A fitted model's guesses.

We ran an ML model of a dielectric-dependent hybrid + SOC on the β-(In<sub>x</sub>Ga<sub>1−x</sub>)<sub>2</sub>O<sub>3</sub> (x = 0.125)/β-(Al<sub>x</sub>Ga<sub>1−x</sub>)<sub>2</sub>O<sub>3</sub> (x = 0.375) interface, coherently strained to (001)-oriented β-Al<sub>0.5</sub>Ga<sub>1.5</sub>O<sub>3</sub> (remark: this method failed a lab check) and found that its valence band step from the second layer to the first layer is 0.09 eV.

When K0.5Ag0.5NbO3/NaSbO3 on Ba0.5Pb0.5SnO3(001) is calculated with an ML model of a dielectric-dependent hybrid + SOC (remark: this method failed a lab check), the valence band step from the second layer to the first layer is 0.71 eV.